At the ML-r²SCAN+rVV10 with HSE06 band edges level, PbS(111)/KZnF3(100) shows a ΔE_v (PbS relative to KZnF3) of 3.7 eV.
According to ML-r²SCAN+rVV10 with HSE06 band edges, PbSe(100)/Ca3SnO(100) has a ΔE_v (PbSe relative to Ca3SnO) of -1.6 eV.
At the ML-r²SCAN+rVV10 with HSE06 band edges level, monoclinic BiVO4(010)/trigonal SiO2(10-10), lattice match 2 shows a ΔE_v (BiVO4 relative to SiO2) of 1.5 eV.
At the ML-r²SCAN+rVV10 with HSE06 band edges level, ZnF2(100)/BaSrTi2O6(100) [perovskite (110)] shows a ΔE_v (ZnF2 relative to BaSrTi2O6) of -2.0 eV.
According to ML-r²SCAN+rVV10 with HSE06 band edges, P42/mnm MgF2(101) on F-43m AlAs(110) has a ΔE_v (MgF2 relative to AlAs) of -6.0 eV.
At the ML-r²SCAN+rVV10 with HSE06 band edges level, Bi2Te2Se(0001)/cubic GaN(110) shows a ΔE_v (Bi2Te2Se relative to GaN) of 0.7 eV.
At the ML-r²SCAN+rVV10 with HSE06 band edges level, Sr2Ge(001)/Ga2AsP(100) [zincblende (110)] shows a ΔE_v (Sr2Ge relative to Ga2AsP) of 0.5 eV.
According to ML-r²SCAN+rVV10 with HSE06 band edges, K2HgO2(001)/SrAgP(0001) has a ΔE_v (K2HgO2 relative to SrAgP) of -3.2 eV.